Surrogate-model predictions

ML-predicted r2SCAN+rVV10 gives Ni3Sn4(001) (C2/m) on top of CuCl(110) (F-43m) (remark: this method failed a lab check: work of separation) an interfacial work of separation of 0.97 J/m². ML-predicted r2SCAN+rVV10 predicts that LaMg2(111) (Fd-3m) on top of Li2CeN2(0001) (P-3m1) (remark: this method failed a lab check: work of separation) has an interfacial work of separation of 0.85 J/m².